Surrogate-model predictions

Calculations on orthorhombic BaCO3(001) covered by monoclinic BiVO4(110) with ML-predicted r2SCAN+rVV10 yield a W_sep of 0.8 J/m².
With ML-predicted r2SCAN+rVV10, we obtain for fcc Al(111) covered by rhombohedral Sb(01-15) a W_sep of 0.8 J/m².